Neural-network predictions for real and hypothetical materials (not calculations):

Calculations on Ba2Ir2Ru2ScZn15 (P21/c) with ML-r²SCAN yield an interband part of Im ε(ω) at a photon energy of 3 eV of 13.2.